formula	symmetry	functional	result
Zr<sub>3</sub>Ra<sub>2</sub>S<sub>8</sub>	C2/m, No. 12	ML-r²SCAN	electronic dielectric permittivity ε<sub>el</sub> (r2SCAN meta-GGA) 5.90
GaMgAgF<sub>6</sub>	P-31c, No. 163	ML-HSE	high-frequency dielectric constant 2.09
ordered Cs<sub>0.5</sub>K<sub>0.5</sub>SbAs<sub>2</sub>O<sub>8</sub>	Cm, No. 8	ML-HSE	high-frequency dielectric constant 2.78
Na4Ta4Cl3F21	C2	ML-HSE	high-frequency dielectric constant 2.12
Bi4V2O11	Cm	ML-HSE	high-frequency dielectric constant 4.96
CsLuTe2	R-3m	ML-HSE	high-frequency dielectric constant 5.78
BeAlAsSe	R3m	ML-HSE06, on the structure from HSEsol	ion-clamped dielectric constant from the HSE06 hybrid functional 6.77
PdSe2O5	C2/c	ML-HSE	high-frequency dielectric constant 3.85
ordered GaSb<sub>0.25</sub>As<sub>0.75</sub>	P-43m, No. 215	ML-HSE	high-frequency dielectric constant 11.7
Ba2VO3	Cccm	ML-r²SCAN+U and HSE06	high-frequency dielectric constant 4.56
MoB<sub>2</sub>S<sub>4</sub>	P-6, No. 174	ML-HSE	high-frequency dielectric constant 7.80
ZnTl<sub>2</sub>Al<sub>2</sub>S<sub>7</sub>	P6<sub>3</sub>/m, No. 176	ML-HSE	high-frequency dielectric constant 5.63
SrGeOS	Pbcm, No. 57	ML-HSE	high-frequency dielectric constant 4.65
Sn<sub>2</sub>Nb<sub>4</sub>RaBaO<sub>16</sub>	P1, No. 1	ML-HSE	high-frequency dielectric constant 4.25
RbYSe<sub>2</sub>O<sub>8</sub>	P-3m1, No. 164	ML-r²SCAN	high-frequency dielectric constant 2.47
Rb2CdSiTe4	C2	ML-r²SCAN	electronic dielectric permittivity ε<sub>el</sub> (r2SCAN meta-GGA) 5.31
MgSr<sub>2</sub>S<sub>3</sub>	R3, No. 146	ML-r²SCAN	electronic dielectric permittivity ε<sub>el</sub> (r2SCAN meta-GGA) 4.35
SnBa<sub>3</sub>Si<sub>2</sub>O<sub>8</sub>	P-3m1, No. 164	ML-r²SCAN+U and HSE06	high-frequency dielectric constant 3.55
Mg2Al6SnTe6Se7	P63mc	ML-HSE	high-frequency dielectric constant 6.42
Nb<sub>2</sub>SrBa<sub>3</sub>O<sub>9</sub>	P6<sub>3</sub>/m, No. 176	ML-HSE	high-frequency dielectric constant 3.63
CsEuF4	Pnma	ML-r²SCAN+U and HSE06	high-frequency dielectric constant 2.30
HoNaF<sub>4</sub>	P4/nbm, No. 125	ML-r²SCANh	high-frequency dielectric constant 2.17
MgCaP<sub>2</sub>O<sub>7</sub>	P-1, No. 2	ML-HSE	high-frequency dielectric constant 2.62
Y2Mn2O5	P-3m1	ML-HSE	high-frequency dielectric constant 3.99
CdZr<sub>8</sub>Sr<sub>3</sub>O<sub>20</sub>	P1, No. 1	ML-HSE	high-frequency dielectric constant 3.99
Sr2P2S6·10H2O	P-1	ML-r²SCAN	electronic dielectric permittivity ε<sub>el</sub> (r2SCAN meta-GGA) 2.93
CdAg<sub>3</sub>GeBiF<sub>12</sub>	P4<sub>2</sub>/mnm, No. 136	ML-HSE	high-frequency dielectric constant 2.47
Al2TiBr8	C2/c	ML-r²SCAN+U+rVV10 and HSE06	high-frequency dielectric constant 3.11
CoFr<sub>4</sub>O<sub>4</sub>	P-1, No. 2	ML-HSE	high-frequency dielectric constant 3.61
InZnPSe	R3m, No. 160	ML-r²SCAN	high-frequency dielectric constant 7.98
Cu<sub>2</sub>ScBa<sub>2</sub>SbSe<sub>6</sub>	P-1, No. 2	ML-HSE	high-frequency dielectric constant 8.4
Sn<sub>2</sub>CrO<sub>5</sub>	Cmcm, No. 63	ML-HSE	high-frequency dielectric constant 4.07